ML estimates for real and hypothetical materials.

ML-r2SCAN gives Au3La on an a-SiO2 substrate (remark: a learned potential made the glass) a unrelaxed work of separation of 1.15 J/m². ML-r2SCAN+rVV10 predicts that Pd4CaBa2Sb3 (P-4m2) has an energy of formation of -0.91 eV per atom. ML-r2SCAN gives the (210) surface of CaScGaO4 (Pnma) (from the bulk band edges) an ionization potential of 6.38 eV. ML-r2SCAN gives a (113) slab of Be5Na2O6 (P-4m2) a surface energy of 1.13 J/m². ML-r2SCAN+rVV10 gives a film of TiN(001) on RuSi(110) (caesium chloride structure) (remark: this method failed a lab check) a work of separation of 1.80 J/m². ML-r2SCAN+U gives a (011) slab of β-FeSO4 (from the bulk band edges) an ionization potential of 7.04 eV. ML-r2SCAN predicts that Pd3Co (Pbcn) has a shear modulus of 60 GPa. ML-r2SCAN gives Y3Zr14GePt (Fm-3m) a plasma frequency of 2.17 eV. ML-r2SCAN+U gives Mn3Mg2S8 (P6_3mc) an estimated band gap of 0.42 eV. ML-r2SCAN gives amorphous gallium tantalum oxide (Ga0.76Ta0.24O1.74) (remark: a learned potential made the glass) an estimated gap with tail states of 3.59 eV. ML-r2SCAN gives a ScRh/InP(001) Schottky contact an interface energy of 0.15 J/m². ML-HSE06 predicts that K4Tl3MnO8 (C2/m) has an electronic permittivity of 4.18. ML-r2SCAN+rVV10 with HSE06 band edges predicts that substitutional germanium on the phosphorus site (Ge_P) in CaSrP2 (P-62m) (remark: further charges may be stable) has a transition level above valence band (+1/0) of 0.09 eV. ML-r2SCAN predicts that NaYO2 (P63/mmc) has an estimated band gap of 4.84 eV. ML-HSE06 gives amorphous aluminum yttrium silicon oxide (Y/(Al+Y+Si) = 0.28, Si/(Al+Y+Si) = 0.14) (remark: a learned potential made the glass) an estimated gap with tail states of 5.40 eV. ML-HSE06 predicts that Al2SiO4F2 (P4_2/mnm) has an estimated band gap of 7.98 eV.